Compound  Space group  Theory  Predicted band gap [eV]
Cu2(SeO4)3  R-3  ML-HSE  1.96
phenakite-type LiO4PZn  -  ML-DD-r2SCANH  8.78
yttrium indium silver selenide YIn2Ag3Se6  #11  ML-HSE  0.67
Cu2MgTe3  P21/m  ML-HSE  0.00
BaCaIr8O12  P4/mmm  ML-HSE  0.00
hafnium sulfide Hf2S3  #12  ML-HSE  0.00
O11H21N3  Cc  ML-HSE  6.17
cesium yttrium telluride CsYTe2  #111  ML-HSE  2.24
AgO17Sr2TeW4  #5  ML-G0W0 with spin-orbit coupling  1.81
CaPtZn3  Cmcm  ML-HSE  0.00
GeNbO12P3  #161  ML-HSE  4.75
Sc3AgIBr3O4  P-1  ML-HSE  1.63
cerium palladium antimonide CePdSb2  #129  ML-HSE  0.00
N4O9Si6Sr3  #143  ML-HSE  5.86
calcium manganese titanium oxide Ca2MnTiO6  #14  ML-HSE  3.12
K2Se3  Aea2  ML-HSE06 with spin-orbit coupling  1.57
B2Ca2ClN4Y  #164  ML-HSE  3.75
thallium niobium sulfide TlNbS2  #166  ML-HSE  0.00
lithium niobium gallium oxide Li9Nb3Ga2O15  #2  ML-HSE  5.02
BiB4O6(OH)3  P-1  ML-HSE  5.88
strontium tin lead oxide Sr3SnPbO7  #1  ML-HSE  2.56
Ge10H12N4O4Tl  #14  ML-HSE  2.85
As5Ca3P3  #31  ML-HSE  1.09
strontium niobium technetium oxide Sr3Nb2Tc2O12  #224  ML-HSE  1.84